According to ML-r²SCAN, LaY2Ag3F12 (P-6, No. 174) has an estimated energy band gap of 3.2 eV. At the ML-r²SCAN level, a Mo2C/GaAs(100) Schottky junction shows an areal energy density of the interface of 1.7 J/m^2. According to ML-r²SCAN, Ba20Mg2Ni5Sn3 (Cm, No. 8) has a ΔH_f of -0.2 eV/atom. At the ML-HSE level, Mn3As4V6O24 (P-1, No. 2) shows an optical dielectric constant of 4.1.